A fitted model's guesses for materials that may not exist (not calculations):

Calculations on amorphous Te81Ba19 oxide with ML-r2SCAN (remark: a learned potential made the glass) yield a static relative permittivity of 20.